Surrogate-model predictions

TbHg(100) on SrSn(010) was studied in estimated r²SCAN+rVV10, where its work of separation equals 1.29 J/m².

TaO₂(100) on NiSi₂(111) was studied in estimated r²SCAN+rVV10, where its work of separation equals 1.03 J/m².

Ga₂AsP(100) [zincblende (110)] on Sr₃Sn₂O₇(100) was studied in estimated r²SCAN+rVV10, where its work of separation equals 0.6 J/m².

Pd(111) on Ni2Si(210) (Co2Si structure) was studied in estimated r²SCAN+rVV10 (remark: this method has passed no lab check, and failed one on pairs that react), where its work of separation equals 4.04 J/m².

Within estimated r²SCAN+rVV10, Zr₂Si(101) on AgGaSe₂(110) (remark: this method failed a lab check: work of separation) is found to have a work of separation of 2.08 J/m².

ZrMo₂(100) on monoclinic BiVO₄(010) was studied in estimated r²SCAN+rVV10 (remark: this method failed a lab check: work of separation), where its work of separation equals 2.86 J/m².

Within estimated r²SCAN+rVV10, Zr₃O(0001) on TiAlN₂(001) [rock salt (100)] is found to have a work of separation of 3.37 J/m².

Within estimated r²SCAN+rVV10, KErS₂(101̄4) on CuGaTe₂(110) is found to have a work of separation of 0.47 J/m².

CuGaO₂(011̄2) on MgSe(100) was studied in estimated r²SCAN+rVV10, where its work of separation equals 0.65 J/m².

Within estimated r²SCAN+rVV10, Ce(111) on top of NiSi₂(111) (remark: this method has passed no lab check, and failed one on pairs that react) is found to have a work of separation of 3.11 J/m².

GdTaO₄(111̄) on CdUO₄(010) was studied in estimated r²SCAN+rVV10, where its work of separation equals 1.19 J/m².

P-62m Pt2Ge(11-21) on Pbam Ru5Si3(100) was studied in estimated r²SCAN+rVV10, where its work of separation equals 3.88 J/m².

Mo(100) on AgYTe₂(100) was studied in estimated r²SCAN+rVV10 (remark: this method failed a lab check: work of separation), where its work of separation equals 2.18 J/m².

Within estimated r²SCAN+rVV10, LaMg₃(100) on PtIn₂(111) is found to have a work of separation of 2.04 J/m².

ZrTe(101̄0) on V₂B₃(111) was studied in estimated r²SCAN+rVV10, where its work of separation equals 1.14 J/m².

Within estimated r²SCAN+rVV10, TiIr₃(111) on MoSi₂(001) is found to have a work of separation of 4.69 J/m².